Neural-network predictions for known or invented materials

Task: estimate the ML-G0W0 with spin-orbit coupling result for Tl$_2$CdGeS$_4$ (I$\bar{4}$2m).
Answer: estimated bandgap 1.82 eV

Task: estimate the ML-hybrid DFT (HSE06) result for MgCdTe2 (P3m1).
Answer: estimated bandgap 2.19 eV

Task: estimate the ML-HSE06+D3 result for NH2 (Pnma).
Answer: estimated bandgap 5.20 eV

Q: What does ML-hybrid DFT (HSE06) give for Ti7VTe14Se2 (P4/nmm)?
A: The estimated bandgap is 0.00 eV.

Q: What does ML-GW (G0W0@r2SCAN) give for Cs$_2$Ti$_6$O$_{13}$ (C2/m)?
A: The estimated bandgap is 4.87 eV.

Q: What does ML-hybrid DFT (HSE06) give for SrCa2Zr2O7 (Cmc21)?
A: The estimated bandgap is 5.29 eV.

Q: What does ML-hybrid DFT (HSE06) give for C3H4Br4O (P21/c)?
A: The estimated bandgap is 4.49 eV.

Task: estimate the ML-hybrid DFT (HSE06) result for Mg$_4$BeZnCd$_8$Te$_{14}$ (C2).
Answer: estimated bandgap 2.20 eV